crystal  symmetry  functional  result
BaLaEr20Sc20V4  C2, #5  ML-r2SCAN  plasma frequency ωp 1.19 eV
Sr6Ti4Ga8Rh15  Fmmm, #69  ML-r2SCAN  plasma frequency ωp 2.42 eV
Ni7Bi4  I-42m, #121  ML-r2SCAN  plasma frequency ωp 2.86 eV
Ti3Ga2Sn  Cmmm, #65  ML-r2SCAN  plasma frequency ωp 4.02 eV
Pu5Cu6Ge4Pd5  Cmcm  ML-r2SCAN  plasma frequency ωp 1.73 eV
ZnRhTeS6  P-31c, #163  ML-r2SCAN  plasma frequency ωp 1.69 eV
V2SeS3  P3m1  ML-r²SCAN+rVV10  plasma frequency ωp 0.45 eV
Ca2YGa8  Immm  ML-r2SCAN  plasma frequency ωp 4.26 eV
Hf2As  Pnma, #62  ML-r2SCAN  plasma frequency ωp 2.96 eV
Sc2Ti2SbAs  I4mm, #107  ML-r2SCAN  plasma frequency ωp 2.45 eV
Pd5AgGe2  Immm, #71  ML-r2SCAN  plasma frequency ωp 4.65 eV
Co2Sb2Ir11Rh3  Pna2_1, #33  ML-r2SCAN  plasma frequency ωp 2.72 eV
CoCuBe  P4/nmm, #129  ML-r2SCAN  plasma frequency ωp 5.80 eV
Hf5Sb  C2/m  ML-r2SCAN  plasma frequency ωp 3.00 eV
FeCu5Au6  Immm, #71  ML-r2SCAN  plasma frequency ωp 5.85 eV
CaNi2Sb2  C2/m  ML-r2SCAN  plasma frequency ωp 4.28 eV
MgRu2Ir3  P4/mmm, #123  ML-r2SCAN  plasma frequency ωp 6.68 eV
UTc2Cu  P4/mmm  ML-r2SCAN  plasma frequency ωp 4.82 eV
HfZrMoAu  P4mm, #99  ML-r2SCAN  unscreened plasma frequency ωp from the r²SCAN functional 4.73 eV
Y2Ir5As2  P4/mmm, #123  ML-r2SCAN  plasma frequency ωp 3.39 eV
La8N5  C2/m, #12  ML-r2SCAN  unscreened plasma frequency ωp from the r²SCAN functional 2.09 eV
Ba6GaSi7Ru4  Immm, #71  ML-r2SCAN  plasma frequency ωp 2.15 eV
Zr4AgAu3  P4mm, #99  ML-r2SCAN  plasma frequency ωp 3.85 eV
Nb2NiSe4S2  Cm  ML-r²SCAN+rVV10  plasma frequency ωp 1.58 eV